Estimates, from a fitted model

For each compound: ML-estimated a lattice parameter [nm]; ML-estimated modulus of rigidity [gigapascals]; ML-estimated Young's modulus E [GPa]; ML-estimated bulk modulus B [gigapascals]; ML-estimated volume per atom [Å³]
B2 C1 Gd1 (R3̄m) = 0.5744, 103, 240, 152, 11.50
Fe2 N2 Pr1 (I4/mmm) = 0.3610, 76, 197, 135, 12.71
Mn₂.₆₆Rh₅B₁.₉₆C₀.₀₄ (P4/mbm) = 0.958, 87, 221, 213, 12.19
Se5 Tl2 (R3̄m) = 0.863, 9.4, 24.1, 19.5, 28.3
Na₀.₉₇K₀.₀₃F (Fm3̄m) = 0.4965, 29.3, 70, 46.8, 12.74
CeRh2Al (Fm-3m) = 0.6100, 41.0, 112, 131, 17.57
F1 Fe1 Ge1 Sr1 (P3m1) = 0.4033, 36.1, 90, 70, 18.11
B2 Cu2 Mg1 O14 Si4 (I4̄2m) = 0.902, 58, 149, 101, 10.83
Ga1 Ni1 Tb1 (P6/mmm) = 0.6034, 39.3, 105, 91, 18.22
Mo1 Zn3 (Pm3̄n) = 0.4168, 75, 193, 134, 14.51
Nd1 O6 Te1 V1 (P3̄1c) = 0.5920, 35.4, 93, 83, 14.27
Au2 Ge2 Sm1 (I4/mmm) = 0.4309, 32.3, 89, 102, 19.62
Pb₀.₂₅Si₀.₇₅ (Fm3̄m) = 0.6008, 34.8, 86, 71, 22.7
Cl18 Cr1 Nb6 Tl2 (R3̄) = 0.940, 16.2, 41.2, 32.2, 23.1
Lu₀.₃Nd₀.₇VO₄ (I4₁/amd) = 0.735, 46.9, 124, 123, 14.00
Nd2Re3Sb5 (P4/mnc) = 0.801, 49.3, 129, 109, 22.4
Nd₀.₅₆Ho₀.₄₄ (R3̄m) = 0.3787, 19.2, 48.9, 37.3, 32.6
K1 Nd1 O2 (R3̄m) = 0.3604, 44.9, 115, 76, 17.65
Er₃.₆₅CoMg₁.₃₅ (F4̄3m) = 1.357, 26.1, 67, 54, 25.3
τ-Hf₂Co₂₁B₆ = 1.164, 95, 255, 231, 10.25
Ba1 F4 Sr1 (I4/mcm) = 0.6054, 28.2, 72, 59, 17.97
As3 H3 In2 O9 (P6₃/m) = 0.852, 17.5, 45.0, 34.6, 13.27
CsSmSe2 (R-3m) = 0.4320, 21.9, 54, 37.3, 33.3
Ag₁.₁MoNa₀.₉O₄ (Fd3̄m) = 0.890, 17.9, 47.1, 64, 13.97